Surrogate-model predictions

According to surrogate HSE, Ta on Hf's site next to interstitial Cr in monoclinic HfO2 (P21/c) has a pair binding energy for neutral defects (energy cost of separating the pair) of 0.56 eV. At the ML-estimated r²SCAN level, tin diffusing interstitially in rhombohedral yttrium oxyfluoride (R-3m, No. 166) (q=+4) shows a migration barrier of 2.63 eV. According to ML-r²SCAN, bromine diffusing interstitially in α-quartz germania (P3121, No. 152) (q=+3) has a migration barrier of 1.19 eV. At the ML-predicted HSE level, a complex of a vanadium substitutional on silicon and an indium substitutional on carbon in 4H-silicon carbide (remark: shallow levels aren't counted) shows a (−/2−) thermodynamic transition level above the valence band edge of 2.9 eV. At the ML-HSE level, a Mg_Hf-K_Zr pair in ordered Hf0.5Zr0.5O2 (Pc, No. 7) (atomically ordered alloy) (remark: shallow levels aren't counted) shows a (3−/5−) thermodynamic transition level above the valence band edge of 2.39 eV. At the ML-estimated r²SCAN level, molybdenum diffusing interstitially in corundum aluminum oxide (R-3c, No. 167) (q=+1) shows a migration barrier of 2.76 eV. According to ML-estimated HSE, Be on Al's site next to Fe on La's site in rhombohedral LaAlO3 (R-3c) has a pair binding energy for Be_Al[−] + Fe_La[0] → (Be_Al-Fe_La)[−] (energy cost of separating the pair) of 0.17 eV. According to ML-r²SCAN, phosphorus-vacancy-assisted migration of phosphorus-site nitrogen in zinc-blende gallium phosphide (F-43m, No. 216) (q=-1) has a migration barrier of 2.62 eV.